These calculated values have been blurred a little, so none is exact

- monoclinic hafnium oxide, Sc–vacancy defect pair (Sc$_\text{Hf}$–V$_\text{O}$): approximate HSE06 E$_{bind}$ (isolated defects minus complex) for Sc$_\text{Hf}^{-1}$ + V$_\text{O}^{+2}$ -> (Sc$_\text{Hf}$–V$_\text{O}$)$^{+1}$ 0.97 eV